Estimates for ideal, clean interfaces

ML-estimated r2SCAN+rVV10 gives PdCoO2(01-12) on a Lu(10-11) substrate an ideal work of separation of 4.38 J m⁻².